Task: estimate the ML-r2SCAN+U+rVV10 result for AuSb2Se4 [R-3m, No. 166].
Answer: formation energy -0.16 eV/atom

Q: What does ML-r2SCAN give for ClAu2GeSi [P4/nmm, No. 129]?
A: The formation energy is -0.17 eV/atom.

Q: What does ML-r2SCAN+rVV10 give for Ta2CSe2O11 [C2]?
A: The formation energy is -1.87 eV/atom.

Task: estimate the ML-r2SCAN+rVV10 result for Zn2S3 [Pna21, No. 33].
Answer: formation energy -0.67 eV/atom